Estimated by a model fitted to DFT

According to ML-r²SCAN+rVV10, tetragonal InBi(001) on top of trigonal ZrSe2(0001) (remark: this method failed a lab check: work of separation) has a work of separation of 0.33 J/m².